# Estimates from a network trained on simulations (not first-principles results)

When two-layer HfGeTe₄ is calculated with ML-r2SCAN+rVV10 (remark: this method failed a lab check), the W_sep is 0.345 J/m2.